Estimates, from a fitted model

ML-estimated fundamental gap [eV]:
HgRuI2Br3 is 1.7
Ge2Nd2O7 is 4.9
Zn3.29GaSn1.71O7 is 3.0
Sr0.04Cs0.96RhF6 is 1.6
tetragonal Ag2Ba2CoO2S2 [I4/mmm, No. 139] is 1.7
Ag5NaP2S8 is 2.5
Ag2O13Ti6 is 2.7
Pb0.87Sr0.13Se is 0.54
Cs2AgBi0.34Sb0.66Br6 is 2.1
AgGdOS is 2.5
Ba4Ge3S12Sn2 is 2.5
Li0.8Zn0.2Ge1.86Ga0.14N3 is 3.6
Tl2GeSe3 is 1.4
Cs2RbNdBr6 is 5.0
orthorhombic FeGa2La4O10 [Pbcm, No. 57] is 2.5
Al2K2Nd2Se7 is 2.6
SiAs2Se6 is 1.7
K2ScZrTe4 is 0.9
Sr2CdP1.88Sb0.12 is 1.6
LiCd0.96Zn0.04P is 1.4
FeMnO8S3 is 3.2
CoCu3LiTe4 is 0.62
CrCsO6Se2 is 3.1
IrPbTa is 1.5
Sn0.96Ge0.04Se is 0.9
Al0.77In0.23CuTe2 is 1.7
Na0.5Se0.25Si0.75Pb1.75S4 is 2.0
Na2SiBi2O6 is 3.4
MgAl0.8Ga1.2SiAs4 is 1.9
Bi24.95Al0.05FeO39 is 2.7
Tb0.92Y0.08CuB5O10 is 3.4
FeHgO2 is 1.7